Rough figures, taken from calculations and perturbed at random

{"compound": "o-HfO2", "space_group": "Pca21", "system": "H-C pair (H_i–C_O)", "method": "approximate hybrid DFT (HSE06)", "remark": "the host may rearrange around C_O–H_i(+7); C_O–H_i(+7) may not be converged; the host may rearrange around C_O(+6); C_O(+6) may not be converged", "binding energy Eb for C_O^{6+} + H_i^{1+} → (C_O–H_i)^{7+} (positive = bound) [eV]": -1.07}
{"compound": "β-Ga2O3", "system": "Ga-C pair (Ga_i–C_O)", "method": "approximate hybrid DFT (HSE06)", "binding energy Eb for C_O^{0} + Ga_i^{1+} → (C_O–Ga_i)^{1+} (positive = bound) [eV]": 3.73}